{"formula": "tetragonal TaRu2Ti", "sg": "No. 123", "xc": "ML-DFT (r2SCAN)", "predicted energy gap [eV]": 0.00}
{"formula": "YZnSbPb2O7", "sg": "P21/m", "xc": "ML-DFT (r2SCAN)", "predicted energy gap [eV]": 2.61}
{"formula": "monoclinic Mo2VO9", "sg": "No. 9", "xc": "ML-r2SCAN+U+rVV10", "predicted energy gap [eV]": 1.57}
{"formula": "trigonal MnPd2", "sg": "No. 164", "xc": "ML-DFT (r2SCAN)", "predicted energy gap [eV]": 0.00}